# Estimates from a network trained on simulations for known or invented materials

a Zr5Pb3/SiGe (001) Schottky contact was studied in ML-r2SCAN with HSE06 band edges (remark: this method failed a lab check), where its electron Schottky barrier equals 0.5 eV. The (101) surface of Na2CoV2O7 (space group P-421m) (from the bulk band edges) was studied in ML-HSE06 hybrid DFT, where its ionisation energy equals 6.6 eV. The (001) surface of Hf3V4P4 (space group Immm) was studied in ML-r2SCAN meta-GGA, where its γ_surf equals 2.1 J m⁻². rhombohedral Ni3S2 (10-11)/PGaO3 (110) [Pna2_1] was studied in ML-r2SCAN+rVV10 with HSE06 band edges (remark: this method failed a lab check), where its electron Schottky barrier equals 2.3 eV. Within ML-r2SCAN with HSE06 band edges, La incorporated on the Ca sublattice (La_Ca) in olivine-type calcium orthogermanate (under the most favorable growth conditions for the defect) (remark: further charges may be stable) is found to have an E_form (EF at midgap) of -0.5 eV. Cs2TaSe3 (111) (space group No. 69) was studied in ML-r2SCAN+rVV10, where its ionisation energy equals 3.2 eV. monolayer Bi2Se3 on ZrSiS was studied in ML-r2SCAN+rVV10 with HSE06 band edges (remark: this method failed a lab check), where its electron Schottky barrier equals -0.5 eV. Interstitial N (N_i) in La4N2S3 (space group No. 15) was studied in ML-r2SCAN+rVV10 with HSE06 band edges (remark: further charges may be stable), where its ε(+/0) − Ev equals 1.3 eV. Al0.25Ga0.75As/InAs0.625P0.375 on InP(110) was studied in ML-HSE06 with spin–orbit coupling (remark: this method failed a lab check), where its valence band step from InAs0.625P0.375 to Al0.25Ga0.75As equals 0.0 eV. Sc2V2O7 (space group C2/m) was studied in ML-r2SCAN+U, where its effective hole mass equals 4 m0. Within ML-r2SCAN meta-GGA, Mo4TiSn4 (space group No. 87) is found to have a ΔEf of 0.0 eV atom⁻¹. Within ML-r2SCAN meta-GGA, Ag with In in solid solution (600 K) is found to have an intergranular segregation free energy of -0.1 eV. Within ML-r2SCAN+U, EuCo3O6 (space group No. 12) is found to have a ΔEf of -1.7 eV atom⁻¹. Rh7SnAs2 (001) (space group No. 139) was studied in ML-r2SCAN meta-GGA, where its γ_surf equals 1.5 J m⁻². Within ML-HSE06 with spin–orbit coupling, In0.4375Ga0.5625As/In0.125Al0.75Ga0.125As0.625Sb0.375 on Hg0.375Zn0.625Se(001) (remark: this method failed a lab check) is found to have a conduction band step from In0.4375Ga0.5625As to In0.125Al0.75Ga0.125As0.625Sb0.375 of 0.9 eV. Within ML-r2SCAN+rVV10, CoAl(110) on Sn-ended CaSnO3(010) (orthorhombic perovskite structure) (remark: this method failed a lab check) is found to have a work of separation W_sep of 2.2 J m⁻². Sr15Th4Zr6O35 (space group No. 123) was studied in ML-HSE06 hybrid DFT, where its predicted electronic band gap equals 4.6 eV. MgV2O6 (space group P-31m) was studied in ML-r2SCAN meta-GGA, where its high-frequency dielectric constant ε∞ (r2SCAN) equals 7.1. Mg3Cr2O9 (space group No. 11) was studied in ML-HSE06 hybrid DFT, where its electronic dielectric constant equals 3.0. a perovskite GdScO3 (110)/orthorhombic BaGeO3 (001) stack was studied in ML-r2SCAN+rVV10 with HSE06 band edges (remark: 4f levels left out), where its valence band step from BaGeO3 to GdScO3 equals 1.3 eV. Within ML-r2SCAN+rVV10, P63/mmc Zr(0001) on F-43m SiC(110) (remark: this method failed a lab check) is found to have a work of separation W_sep of 4.4 J m⁻². C12H16CdV2O8 (space group No. 12) was studied in ML-r2SCAN+rVV10, where its effective hole mass equals 9 m0. Within ML-HSE06 hybrid DFT, K3FeSi2O7 (space group P63/mmc) is found to have an electronic dielectric constant of 2.8. AlGaN (Al content 93.75%)/InGaN (In content 6.25%) on a (10−10) GaN substrate was studied in ML-HSE06 with spin–orbit coupling (remark: this method failed a lab check), where its conduction band step from Al0.9375Ga0.0625N to In0.0625Ga0.9375N equals -1.2 eV. Within ML-r2SCAN meta-GGA, SrLa2ScRu (space group No. 123) is found to have a predicted electronic band gap of 0.0 eV. Within ML-r2SCAN meta-GGA, non-crystalline 69.4HfO2·28.6SnO2·2Ga2O3 (remark: a learned potential made the glass) is found to have a static k value of 17. Within ML-HSE06 hybrid DFT, barium orthosilicate (space group No. 164) is found to have a predicted electronic band gap of 5.5 eV. Within ML-DD-r2SCANH with spin-orbit coupling, Ho10Te6Se9 (space group P1) (remark: 4f levels left out) is found to have a predicted electronic band gap of 1.8 eV. Cs8Mn5Fe5AgAu2 (space group No. 160) was studied in ML-r2SCAN meta-GGA, where its predicted electronic band gap equals 0.1 eV. V4Co3RhO16 (010) (space group No. 31) (from the bulk band edges) was studied in ML-r2SCAN meta-GGA, where its ionisation energy equals 7.6 eV. Within an ML model of a learned potential, non-crystalline 31.9Ta2O5·58.2SiO2·9.9Sc2O3 is found to have a volumetric mass density of 4.7 g/cc. Within ML-r2SCAN+rVV10 with HSE06 band edges, fcc Ni (110)/cubic Si (100) (remark: this method failed a lab check) is found to have an electron Schottky barrier of 0.6 eV.